Surrogate-model predictions

With ML-predicted r2SCAN+rVV10, we obtain for a Ti3B4(001) (Immm)/Ni3S2(01-12) (R32) stack a work per unit area to separate the interface into two free surfaces of 4.2 J m-2.
With ML-predicted r2SCAN+rVV10, we obtain for a MoGe2(100) (Pnma)/Ga2O3(0001) (R-3c) stack (remark: this method failed a lab check: work of separation) a work per unit area to separate the interface into two free surfaces of 1.2 J m-2.
Calculations on a PdHg(110) (P4/mmm)/TiSi2(021) (Cmcm) stack with ML-predicted r2SCAN+rVV10 yield a work per unit area to separate the interface into two free surfaces of 2.3 J m-2.
With ML-predicted r2SCAN+rVV10, we obtain for a CoPt(001) (P4/mmm)/CdSe(100) (F-43m) stack (remark: this method failed a lab check: work of separation) a work per unit area to separate the interface into two free surfaces of 2.2 J m-2.